Machine-learning estimates, not calculations

| Formula | Functional | Remark | Ideal work of separation [J m⁻²] |
|---|---|---|---|
| B2 YbIn(100) deposited on orthorhombic SrSn(010) | estimated r2SCAN+rVV10 | - | 1.2 |
| hexagonal Ti2GaC(0001) deposited on tetragonal Hf2Ge(101) | estimated r2SCAN+rVV10 | - | 3.6 |
| orthorhombic LaBO3(101) deposited on monoclinic BiVO4(010) | estimated r2SCAN+rVV10 | - | 1 |
| P-Ti3AlC(100) deposited on delafossite PtCoO2(01-12) | estimated r2SCAN+rVV10 | - | 3.7 |
| antifluorite Rh2P(100) deposited on tetragonal CrO2(100) | estimated r2SCAN+rVV10 | - | 2.4 |
| trigonal IrGe4(0001) deposited on delafossite PtCoO2(01-12) | estimated r2SCAN+rVV10 | - | 1.9 |
| cubic TiC(100) deposited on cubic VH2(110) | estimated r2SCAN+rVV10 | - | 2.5 |
| Ti(0001) on N-ended TaN(11−21) (ε-TaN structure) | estimated r2SCAN+rVV10 | this method has passed no lab check, and failed one on pairs that react | 5 |
| Sr(111) on K-ended KMgF3(001) (cubic perovskite structure) | estimated r2SCAN+rVV10 | this method failed a lab check: a work of adhesion's change between two substrates | 0.3 |
| face-centered cubic Au(100) deposited on B2 YbIn(111) | estimated r2SCAN+rVV10 | - | 2.6 |
| R-3m KDyS2(0001) on P4/nmm PbBrF(001) | estimated r2SCAN+rVV10 | - | 0.2 |
| cubic Laves phase PrMg2(100) deposited on FeB-type TiB(001) | estimated r2SCAN+rVV10 | - | 3.6 |
| P2/c ScNbO4(010) on P2/c ScTaO4(010) | estimated r2SCAN+rVV10 | - | 2.2 |
| hexagonal Sm(0001) deposited on rhombohedral LaCuO2(01-12) | estimated r2SCAN+rVV10 | this method failed a lab check: work of separation | 1.6 |
| D8m W5Si3(100) deposited on orthorhombic Sr2Si(100) | estimated r2SCAN+rVV10 | this method failed a lab check: work of separation | 2.2 |
| Pnnm In4Te3(010) on Fm-3m KCl(100) | estimated r2SCAN+rVV10 | - | 0.2 |